Estimates for ideal, clean interfaces

Crystal & Functional & Remark & Work of separation [J/m²] \\
\hline
Pt2Ge(10-11) (P-62m) on a silver aluminum sulfide (101) (I-42d) substrate & estimated r2SCAN+rVV10 & this method failed a lab check: work of separation & 1.35 \\
zirconia(001) (P42/nmc) on an iron diselenide (010) (Pnnm) substrate & estimated r2SCAN+rVV10 & - & 0.72 \\
holmium monotelluride (100) (Fm-3m) on an iron(II,III) oxide (100) (Fd-3m) substrate & estimated r2SCAN+rVV10 & - & 2.13 \\
K(110) on SnO2(100) (rutile structure) & estimated r2SCAN+rVV10 & this method failed a lab check: a work of adhesion's change between two substrates & 1.44 \\
HfRu(110) (Pm-3m) on an AlGaAs2(001) (P-4m2) [zincblende (100)] substrate & estimated r2SCAN+rVV10 & this method failed a lab check: work of separation & 2.22 \\
NdMg2(111) (Fd-3m) on a TiRe(100) (Pm-3m) substrate & estimated r2SCAN+rVV10 & - & 3.69 \\
MgCu2(110) (Fd-3m) on a zirconium(0001) (P63/mmc) substrate & estimated r2SCAN+rVV10 & - & 3.28 \\
AuZn(100) (Pm-3m) on a holmium(0001) (P63/mmc) substrate & estimated r2SCAN+rVV10 & - & 3.34 \\
P6/mmm Li3N(11-20) on R-3m GeSb2Te4(0001) & estimated r2SCAN+rVV10 & - & 0.89 \\
cobalt distannide (100) (I4/mcm) on a platinum(110) (Fm-3m) substrate & estimated r2SCAN+rVV10 & - & 3.87 \\
indium(101) (I4/mmm) on a Gd2BiO2(001) (I4/mmm) substrate & estimated r2SCAN+rVV10 & - & 1.71 \\
Al3Sc(111) on top of zirconia(001) (baddeleyite type) & estimated r2SCAN+rVV10 & this method failed a lab check: a work of adhesion's change between two substrates & 1.54 \\
LaCuO2(01-12) (R-3m) on a SrCaSi(001) (Pnma) substrate & estimated r2SCAN+rVV10 & - & 1.02 \\
aluminum(110) (Fm-3m) on a Cu2CdSnTe4(001) (I-42m) substrate & estimated r2SCAN+rVV10 & this method failed a lab check: work of separation & 0.86 \\
I4/mcm CuAl2(211) on Im-3 CoSb3(110) & estimated r2SCAN+rVV10 & this method failed a lab check: work of separation & 2.01 \\
Zr5Si3(10-10) (P63/mcm) on a vanadium(110) (Im-3m) substrate & estimated r2SCAN+rVV10 & - & 4.3 \\
RbSmO2(10-11) (R-3m) on a CaIn2P2(0001) (P63/mmc) substrate & estimated r2SCAN+rVV10 & - & 0.74 \\
AlTi4N3(0001) (P63/mmc) on a strontium(10-11) (P63/mmc) substrate & estimated r2SCAN+rVV10 & - & 2 \\
palladium ditelluride (0001) (P-3m1) on a KTbS2(0001) (R-3m) substrate & estimated r2SCAN+rVV10 & this method failed a lab check: work of separation & 0.33 \\
titanium(III) oxide (0001) (R-3c) on a Co2AlSi2(0001) (P-3m1) substrate & estimated r2SCAN+rVV10 & - & 2.09 \\
scandium monosilicide (010) (Cmcm) on a CuAl(001) (C2/m) substrate & estimated r2SCAN+rVV10 & - & 2.66 \\
copper(100) (Fm-3m) on a CaIn2P2(0001) (P63/mmc) substrate & estimated r2SCAN+rVV10 & this method failed a lab check: work of separation & 2.27 \\
zirconium(0001) (P63/mmc) on a zinc germanium arsenide (101) (I-42d) substrate & estimated r2SCAN+rVV10 & this method failed a lab check: work of separation & 2.5 \\
dititanium carbide (111) (Fd-3m) on a germanium(111) (Fd-3m) substrate & estimated r2SCAN+rVV10 & this method failed a lab check: work of separation & 3.52 \\
Ta3Al2C(100) (P4132) on a trimolybdenum silicide (100) (Pm-3n) substrate & estimated r2SCAN+rVV10 & - & 5.12 \\
I4/mcm Mo5Si3(110) on Im-3m V(110) & estimated r2SCAN+rVV10 & - & 5.02 \\
HoHg(100) (Pm-3m) on a magnesium iodide (0001) (P-3m1) substrate & estimated r2SCAN+rVV10 & this method failed a lab check: work of separation & 0.52 \\
Cu3Al(001) (Pmmn) on a tungsten(110) (Im-3m) substrate & estimated r2SCAN+rVV10 & - & 4 \\
Fm-3m Rh(110) on Pm-3m KMgH3(110) & estimated r2SCAN+rVV10 & this method failed a lab check: work of separation & 2.57 \\
indium(110) (I4/mmm) on a triiron aluminide (100) (Fm-3m) substrate & estimated r2SCAN+rVV10 & - & 2.43 \\
pentatungsten trisilicide (100) (I4/mcm) on a tantalum arsenide (001) (I41md) substrate & estimated r2SCAN+rVV10 & - & 4.66 \\
Pnnm RuP2(010) on R-3c Fe2O3(0001) & estimated r2SCAN+rVV10 & - & 1.33 \\